Approximate values from a learned model for materials that may not exist (not first-principles results)

We ran ML-r²SCAN+U on BiNi$_2$BP$_2$O$_{10}$ (P2$_1$/m, no. 11) and found that its m$_h$* is 7 m_e.